# Learned estimates of DFT results for real and hypothetical materials

Crystal  Space group  Theory  Root mean square (RMS) electron velocity on the Fermi surface [×10⁵ m/s]
AgYB  P6̄m2  ML-r2SCAN  5.2
Ga₆CuY  P4/mmm  ML-r2SCAN  8
Ni₃O₂AsF₆  C2/m  ML-r2SCAN+U+rVV10  2.1
PtMo₂Ag₃Fe₂In₄  R3m  ML-r2SCAN  3.5
Mg₂EuGe₆  Ima2  ML-r2SCAN  4.8
Zn₃RuSc₂  P6₃/mmc  ML-r2SCAN  3.8
Ga₂Sr₃Ge₃  Cmcm  ML-r2SCAN  3.9
CrV2C2  Immm  ML-r2SCAN  3.1
Mn3NbCo2Ni6  P3m1  ML-r2SCAN  2.4
Al₂Au₈S  Immm  ML-r2SCAN  8
Zn₄Pt₂Ca  I4/mmm  ML-r2SCAN  7.2
Sn₄Zn₃Sc₂  Cmce  ML-r2SCAN  5.6
MgYb₂  P6₃/mmc  ML-r2SCAN  2.7
ZnMg₂Ge  P6₃/mmc  ML-r2SCAN  8
MgNi₈  I4/mmm  ML-r2SCAN  3.6
Y2GaSi2  Immm  ML-r2SCAN  5.5